| Compound | Space group | Case | Theory | Result |
|---|---|---|---|---|
| ordered Sr2Ge0.5Si0.5 | R-3m, rhombohedral | temp. 300 K | ML-DFT-r2SCAN | isotopically pure κph 3.2 W/(m K) |
| HfTa5C4 | C2/m | (111) surface | ML-DFT-r2SCAN | γ_surf 2.7 J/m² |
| MgInGaSe3S | P1 | - | ML-r²SCAN+rVV10 | hole eff. mass 1.1 m₀ |
| glassy Si0.57Al0.43O1.604N0.121 | - | - | an ML model of a learned potential | mass per unit volume 2.5 g/cm^3 |